# Values estimated by a neural network for real and hypothetical materials (not simulated directly)

Calculations on Cu3InTe4 (space group I-42m) with ML-r2SCAN+rVV10 yield a Young's modulus (Y) of 37 GPa.
With ML-r2SCAN, we obtain for Nd2Zn5Sn (space group Cmcm) a Young's modulus (Y) of 121 GPa.
With ML-r2SCAN+rVV10, we obtain for MgZn2Te2S (space group Cmc21) a Young's modulus (Y) of 58 GPa.
With ML-r2SCAN, we obtain for V7Ni (space group Pm-3) a Young's modulus (Y) of 207 GPa.
With ML-r2SCAN+U, we obtain for orthorhombic perovskite HoGaO3 a Young's modulus (Y) of 251 GPa.
Calculations on Ag2PdGe (space group P63/mmc) with ML-r2SCAN yield a Young's modulus (Y) of 68 GPa.
With ML-r2SCAN+rVV10, we obtain for MgAgSi (space group P-6m2) a Young's modulus (Y) of 89 GPa.
With ML-r2SCAN+U, we obtain for CsMn(SiO3)F (space group P-6c2) a Young's modulus (Y) of 72 GPa.
Calculations on ThZr3NiAsO3 (space group P-1) with ML-r2SCAN yield a Young's modulus (Y) of 181 GPa.
With ML-r2SCAN, we obtain for NiCu8Zn3 (space group Pm) a Young's modulus (Y) of 136 GPa.
With ML-r2SCAN, we obtain for Cu2BeSiS4 (space group I-4) a Young's modulus (Y) of 121 GPa.
Calculations on MgAl2SnP4 (space group I-4) with ML-r2SCAN yield a Young's modulus (Y) of 101 GPa.
Calculations on CaIr4Zn (space group F-43m) with ML-r2SCAN yield a Young's modulus (Y) of 152 GPa.
Calculations on Ba6Mg3Sc5Au4 (space group P-3m1) with ML-r2SCAN yield a Young's modulus (Y) of 30 GPa.
Calculations on La10Te10AsO (space group Cm) with ML-r2SCAN+rVV10 yield a Young's modulus (Y) of 64 GPa.
With ML-r2SCAN+U, we obtain for ordered Zr0.25Ti1.75Zn3FeO9 (space group Cm) a Young's modulus (Y) of 161 GPa.
With ML-r2SCAN, we obtain for TiNb5Mn4 (space group P4/mmm) a Young's modulus (Y) of 226 GPa.
Calculations on Ti2TaWC4 (space group Cm) with ML-PBEsol yield a Young's modulus (Y) of 524 GPa.
Calculations on Ba2Mg6ZnN6 (space group Cc) with ML-r2SCAN yield a Young's modulus (Y) of 149 GPa.
With ML-r2SCAN, we obtain for Cr2RhAs (space group R3m) a Young's modulus (Y) of 168 GPa.
Calculations on La2IrZn (space group P21/m) with ML-r2SCAN yield a Young's modulus (Y) of 39 GPa.
Calculations on BaLaAuTeS2 (space group P-1) with ML-r2SCAN+rVV10 yield a Young's modulus (Y) of 47 GPa.
With ML-r2SCAN, we obtain for Ti3Ga2 (space group I4/mmm) a Young's modulus (Y) of 160 GPa.
Calculations on Cr16Pd31Ru (space group Fmm2) with ML-r2SCAN yield a Young's modulus (Y) of 172 GPa.